Crystal, Space group, Theory, Remark, Result
Ba5Hg3, P63/mcm, ML-DFT (r2SCAN), -, G 6.3 GPa
monolayer WS2 supported on Os(10-10), -, ML-r²SCAN+rVV10, -, work of adhesion W_adh for rigid separation 1.58 J/m^2
amorphous Ge93Al7 oxide, -, an ML model of a learned potential, -, specific mass 3.10 g/cm^3
MoRe on amorphous Al2O3, -, ML-DFT (r2SCAN), a learned potential made the glass; this method failed a lab check, metal gate effective work function 4.03 eV